Estimates, from a fitted model

# ML-estimated coefficient of linear thermal expansion [ppm/K]
NaY(SO4)2 | 14
LuFeIn [F-43m, #216] | 14
Hf5Ga2.52Sn0.48 | 10
Si0.5Ge0.5S2 | 10
ZrCu2 | 12
Fe2.6Mn0.4Si | 11
YMg2C2N5 | 10
Hf0.1W0.9N0.94 | 6.7